Machine-learning estimates, not calculations

* monoclinic HfO2, complex of a Ni_Hf substitution and a nitrogen atom at an interstitial site: ML-HSE06 fixed-charge binding energy (q = -1) 1.79 eV